# Learned estimates of DFT results for real and hypothetical materials (not calculations)

When AlS₂Si₄Y₂Zr₄ (10-1) (C2, monoclinic) is calculated with ML-RPBE, the RPBE adsorption energy of CH₃ is 0.46 eV.
When the (110) surface of Hf3Sb (Pm-3n) is calculated with an ML model of the study of adsorption in HSE06+D4 (starting from r2SCAN's structures), the adsorption energy ΔE_S calculated with HSE06+D4 is -3.87 eV.
We ran ML-r2SCAN meta-GGA on AsBeInSe (11-20) (R3m, rhombohedral) and found that its E_ads(O) from r2SCAN is 0.01 eV.
We ran ML-RPBE on NaSi₆Y₂ (0001) (P-3m1, trigonal) and found that its RPBE adsorption energy of H is 0.14 eV.
We ran ML-r2SCAN meta-GGA on GeMo₇W₂₄ (210) (Fm-3m, cubic) and found that its E_ads(O) from r2SCAN is -2.13 eV.
When CdCuIn₄ (332) (P4/mcc, tetragonal) is calculated with ML-RPBE, the RPBE adsorption energy of COOH is 0.11 eV.
When Ag₂HfN₂Zr₂ (01-12) (R-3m, rhombohedral) is calculated with ML-r2SCAN meta-GGA, the r²SCAN adsorption energy of OH is -2.14 eV.
When the (114) surface of Ca2Zn3Al5 (P-4m2) is calculated with ML-RPBE, the RPBE adsorption energy of OH is -1.35 eV.
We ran an ML model of the study of adsorption in HSE06+D4 (starting from r2SCAN's structures) on Se₆Sr (10-4) (Pc, monoclinic) and found that its adsorption energy ΔE_Cl calculated with HSE06+D4 is -0.35 eV.
We ran ML-RPBE on AgBaRh₂ (112) (I4/mmm, tetragonal) and found that its RPBE adsorption energy of Cl is -1.81 eV.
When GaIn₃K₄P₄ (001) (Pm, monoclinic) is calculated with an ML model of the study of adsorption in HSE06+D4 (starting from r2SCAN's structures), the OH adsorption energy (HSE06+D4) is -0.58 eV.
When Ag₂Ga₃Sr (10-10) (P6/mmm, hexagonal) is calculated with ML-RPBE, the RPBE adsorption energy of O is -0.91 eV.
We ran ML-RPBE on BCaTa (100) (F-43m, cubic) and found that its RPBE adsorption energy of OOH is 1.71 eV.
We ran ML-RPBE on Li₄Na₂Ni₃S₃Se₃ (11-1) (C2, monoclinic) and found that its RPBE adsorption energy of N is 1.91 eV.
We ran an ML model of the study of adsorption in HSE06+D4 (starting from r2SCAN's structures) on F₆InLu (01-12) (R-3, rhombohedral) and found that its CO adsorption energy (HSE06+D4) is -0.67 eV.
When Bi₇GaO₃₂Sb₈ (210) (C2, monoclinic) is calculated with an ML model of the study of adsorption in HSE06+D4 (starting from r2SCAN's structures), the adsorption energy ΔE_F calculated with HSE06+D4 is 0.88 eV.
When the (010) surface of Mg2MnZnGaCu (Cmcm) is calculated with ML-r2SCAN meta-GGA, the r²SCAN adsorption energy of CO is -0.92 eV.
When AlLa₃Ni₃ (010) (Cmcm, orthorhombic) is calculated with an ML model of the study of adsorption in HSE06 (starting from r2SCAN's structures), the CO adsorption energy (HSE06) is -2.19 eV.
When HfScSi₄ (010) (Amm2, orthorhombic) is calculated with an ML model of the study of adsorption in HSE06+D4 (starting from r2SCAN's structures), the adsorption energy ΔE_O calculated with HSE06+D4 is -1.50 eV.
We ran an ML model of the study of adsorption in HSE06+D4 (starting from r2SCAN's structures) on GaGeIr₃TaZr₃ (01-15) (R-3m, rhombohedral) and found that its OH adsorption energy (HSE06+D4) is -2.19 eV.
We ran ML-RPBE on the (100) surface of GeTeSe (P1) and found that its RPBE adsorption energy of N is 1.68 eV.
We ran ML-r2SCAN meta-GGA on Cr₃Nb (110) (Fm-3m, cubic) and found that its E_ads(O) from r2SCAN is -2.46 eV.
When Cu₅In₂Ir₅Y₂ (111) (Ama2, orthorhombic) is calculated with an ML model of the study of adsorption in HSE06 (starting from r2SCAN's structures), the COOH adsorption energy (HSE06) is -1.96 eV.
When Rh₄RuZr₅ (101) (P4/mmm, tetragonal) is calculated with an ML model of the study of adsorption in HSE06+D4 (starting from r2SCAN's structures), the adsorption energy ΔE_H calculated with HSE06+D4 is -1.00 eV.